A machine-learned model estimated all of the following values to approximate the stated functional; they are not calculations or measurements. Some random noise has been added.

System: Cu (111) bonded to HfGeO4 (001) (scheelite type) with 1.4e15 atoms/cm² of carbon in between (remark: not checked against measurements); functional: ML-estimated r2SCAN meta-GGA; relaxed separation work: 0.4 J m⁻².
ML-estimated HSE06 hybrid DFT binding energy Eb (positive means attraction) for neutral pair from neutral constituents for a P-for-Al substitution neighboring a Pt interstitial defect in rhombohedral LaAlO3: 2.0 eV.
The ML-estimated r2SCAN meta-GGA work of separation (relaxed separated slabs minus the joined interface, per unit area, with the impurity on its preferred side) for Sn (100) deposited over 6.9e14 atoms/cm² of nitrogen on B-ended HfB2 (0001) (aluminium diboride type) (remark: not checked against measurements) is about 1.2 J m⁻².
The value we adopt for the ML-estimated HSE06 hybrid DFT pairing energy (positive = bound) for neutral defects of Nb_Ge-F_i in Ge is 2.51 eV.
ML-estimated HSE06 hybrid DFT predicts the binding energy Eb for neutral defects (> 0 is attractive) for the iron–phosphorus complex (Fe_{Hf}–P_{O}) in HfZrO₄ (Pc, no. 7, an ordered alloy) to be about 4.9 eV.
